Estimated by a model fitted to DFT

[ML-r2SCAN+rVV10] Cu(100) on ThNi2(10-10): work of interfacial separation = 3.8 J m-2
[ML-r2SCAN+rVV10] PtCoO2(0001) on Ta2N(11-2-1): work of interfacial separation = 6.6 J m-2
[ML-r2SCAN+rVV10] tetragonal YSi2(001) on PdSi(101): work of interfacial separation = 2.1 J m-2
[ML-r2SCAN+rVV10] HfN(100) on NaH(100) (remark: this method failed a lab check: work of separation): work of interfacial separation = 0.6 J m-2
[ML-r2SCAN+rVV10] Fm-3m PbSe(100) on I4/mmm OsAl2(001): work of interfacial separation = 1.4 J m-2
[ML-r2SCAN+rVV10] Ti3B4(001) on Ni2In3(10-10): work of interfacial separation = 3.5 J m-2
[ML-r2SCAN+rVV10] ScTaO4(110) on ZnTe(110): work of interfacial separation = 0.4 J m-2
[ML-r2SCAN+rVV10] Al(001) on top of shcherbinaite-type V2O5(001) (remark: this method failed a lab check: a work of adhesion's change between two substrates): work of separation (WoS) = 2.2 J m-2
[ML-r2SCAN+rVV10] NiGe(011) on BiOCl(001) (remark: this method failed a lab check: work of separation): work of interfacial separation = 0.3 J m-2
[ML-r2SCAN+rVV10] P63/mmc Hf(0001) on P-3m1 SrMg2Sb2(10-11) (remark: this method failed a lab check: work of separation): work of interfacial separation = 1.5 J m-2
[ML-r2SCAN+rVV10] Y2MoO6(100) on SrWO4(001): work of interfacial separation = 1.2 J m-2
[ML-r2SCAN+rVV10] NiAl(110) on ZrW2(110): work of interfacial separation = 3.9 J m-2
[ML-r2SCAN+rVV10] Ni2Si(001) on La2O2Te(103) (remark: this method failed a lab check: work of separation): work of interfacial separation = 1.4 J m-2
[ML-r2SCAN+rVV10] Ca(111) on top of antifluorite-type Na2O(110) (remark: this method failed a lab check: a work of adhesion's change between two substrates): work of separation (WoS) = 1.1 J m-2
[ML-r2SCAN+rVV10] Au(100) on As(0001): work of interfacial separation = 1.2 J m-2
[ML-r2SCAN+rVV10] β-Co(111) on Mg(0001): work of interfacial separation = 2.7 J m-2